Estimates for ideal, clean interfaces

{"compound": "Pd(100)/CuCrO₂(112̄0) junction", "method": "estimated r2SCAN+rVV10", "remark": "this method failed a lab check: work of separation", "ideal work of separation (W_sep) [J/m^2]": 1.9}